ML-r2SCAN gives Hf3TiTe2 (space group P4mm) an energy of formation of -0.55 eV/atom.
ML-r2SCAN predicts that Ta4WRu (space group P4/mcc) has an energy of formation of -0.17 eV/atom.
ML-r2SCAN gives MgHf2In5 (space group Pbam) an energy of formation of -0.20 eV/atom.
ML-r2SCAN+rVV10 gives PtY$_{6}$Te$_{5}$ (space group #123) an energy of formation of -1.53 eV/atom.
ML-r2SCAN gives Cu$_{3}$AgLi$_{4}$F$_{12}$ (space group #204) an energy of formation of -2.29 eV/atom.
ML-r2SCAN+U predicts that CdMg$_{30}$GeO$_{32}$ (space group #123) has an energy of formation of -2.90 eV/atom.
ML-r2SCAN predicts that Ce$_{2}$Bi$_{2}$O$_{7}$ (space group #227) has an energy of formation of -2.53 eV/atom.
ML-r2SCAN gives BaLiO (space group #146) an energy of formation of -1.89 eV/atom.
ML-r2SCAN gives Zr4W3 (space group P6/mmm) an energy of formation of 0.08 eV/atom.
ML-r2SCAN predicts that PbPdSr$_{2}$O$_{6}$ (space group #14) has an energy of formation of -1.78 eV/atom.
ML-r2SCAN gives PdNi$_{3}$ (space group #51) an energy of formation of 0.06 eV/atom.
ML-r2SCAN gives MgMn$_{12}$Si$_{11}$Ni (space group #47) an energy of formation of -0.28 eV/atom.
ML-r2SCAN gives Rb$_{2}$CaWO$_{10}$P$_{2}$ (space group #5) an energy of formation of -2.63 eV/atom.
ML-HSE06 gives AlZr$_{2}$N (space group #63) an energy of formation of -1.19 eV/atom.
ML-HSEsol gives Ag$_{4}$SiZn$_{7}$Ga$_{4}$Te$_{16}$ (space group #82) an energy of formation of -0.38 eV/atom.
ML-r2SCAN+D4 predicts that Cu$_{3}$Bi$_{2}$Cs$_{3}$S$_{6}$ (space group #13) has an energy of formation of -0.73 eV/atom.